Estimates for ideal, clean interfaces

formula, method, remark, work of separation W_sep [J m⁻²]
Pm-3m NdCd(110) on I-42d CaGeN2(110), ML-r2SCAN+rVV10, this method failed a lab check: work of separation, 1.95